Surrogate-model predictions for materials that may not exist:

At the ML-r²SCAN level, orthorhombic RaInGaO₄ (111) (Cmcm) shows a surface formation energy of 0.85 J m⁻².
At the ML-r²SCAN level, orthorhombic TaNiRuRh (011) (Pmmm) shows a surface formation energy of 2.83 J m⁻².
At the ML-PBEsol level, trigonal SrCa₂RuH₈ (0001) (P-3m1) shows a surface formation energy of 0.50 J m⁻².
At the ML-r²SCAN level, rhombohedral CuZnSeS (11-20) (R3m) shows a surface formation energy of 0.47 J m⁻².
At the ML-r²SCAN level, tetragonal Ag₂MgTiS₄ (001) (I-4) shows a surface formation energy of 0.55 J m⁻².
At the ML-r2SCAN+rVV10 level, rhombohedral Mg₃AgSb₃ (11-23) (R-3m) shows a surface formation energy of 0.53 J m⁻².
At the ML-r²SCAN level, monoclinic Ti₄Co₄Zn (010) (C2/m) shows a surface formation energy of 2.04 J m⁻².
According to ML-r2SCAN+rVV10, orthorhombic HgZn₃S₄ (230) (Pmn2₁) has a surface formation energy of 0.53 J m⁻².